Estimated by a model fitted to DFT

1. monoclinic HfO2 [P21/c], In-Se pair (In_Hf–Se_O): estimated HSE06 E_bind (Fermi level at the host's own trapped hole's level, positive = bound) 1.27 eV
2. zincblende SiC, Pt-F pair (Pt_C–F_i): estimated HSE06 E_bind (EF at midgap, positive = bound) 1.55 eV
3. monoclinic ZrO2, Lu-Sr pair (Lu_Zr–Sr_Zr): ML-predicted HSE06 E_bind ((Lu_Zr-Sr_Zr)³⁻ formed from Lu_Zr⁻ + Sr_Zr²⁻, positive = bound) -0.3 eV
4. α-GaN, C-Ca pair (C_N–Ca_Ga): ML-predicted HSE06 E_bind (EF at midgap, positive = bound) -0.4 eV